TaCrCo2 (Fm-3m) was studied in ML-DFT-r2SCAN, where its formation energy per atom equals -0.1 eV atom⁻¹.